Calculated results with some random noise added

Crystal, Symmetry, Case, Theory, Remark, Result
α-Al2O3, R-3c, Mg on Al's site next to Y on Al's site, approximate HSE06, -, Eb (> 0 is attractive) for Mg_Al^+ + Y_Al^+ → (Mg_Al-Y_Al)^2+ 0.16 eV
quartz (SiO2), P3221, complex of a P-for-Si substitution and a S-for-O substitution, approximate HSE06, -, Eb (> 0 is attractive) for P_Si^+ + S_O^0 → (P_Si-S_O)^+ 0.17 eV
monoclinic HfO2, P21/c, Al on Hf's site next to Ba on Hf's site, approximate HSE06, -, Eb (> 0 is attractive) for Al_Hf^- + Ba_Hf^2- → (Al_Hf-Ba_Hf)^3- 0.5 eV
baddeleyite (ZrO2), -, complex of a La-for-Zr substitution and the F interstitial, approximate HSE06, the host may rearrange around La_Zr–F_i(0); the host may rearrange around F_i(0); F_i can rearrange into a lower defect, Eb (> 0 is attractive) for neutral pair from neutral constituents 2.56 eV
HfSiO4, I41/amd, complex of a Ti-for-Hf substitution and an O vacancy, approximate HSE06, -, Eb (> 0 is attractive) for Ti_Hf^- + V_O^0 → (Ti_Hf-V_O)^- 0.14 eV
hexagonal GaN, -, complex of an As-for-N substitution and a Mg-for-Ga substitution, approximate HSE06, As_N–Mg_Ga can rearrange into a lower defect, "Eb (> 0 is attractive) for n-type limit, EF = Ec -0.38 eV"
HfZrO4, Pc, "W on Hf's site next to a vacancy of O, an ordered alloy", approximate HSE06, -, Eb (> 0 is attractive) for W_Hf^0 + V_O^+ → (W_Hf-V_O)^+ 0.83 eV
4H-SiC, P63mc, Al on Si's site next to interstitial O, approximate HSE06, -, Eb (> 0 is attractive) for Al_Si^- + O_i^2- → (Al_Si-O_i)^3- -0.59 eV
zinc-blende CdTe, F-43m, interstitial H next to interstitial H, approximate HSE06, -, "Eb (> 0 is attractive) for p-type limit, EF = Ev 0.14 eV"
zinc-blende GaAs, -, complex of a N-for-As substitution and an As vacancy, approximate HSE06, N_As–v_As can rearrange into a lower defect; v_As can rearrange into a lower defect, Eb (> 0 is attractive) for neutral pair from neutral constituents 0.35 eV
diamond cubic Si, Fd-3m, N on Si's site next to Pt on Si's site, approximate HSE06, N_Si–Pt_Si(-1) has rearranged away from the named sites, Eb (> 0 is attractive) for N_Si^0 + Pt_Si^- → (N_Si-Pt_Si)^- 2.23 eV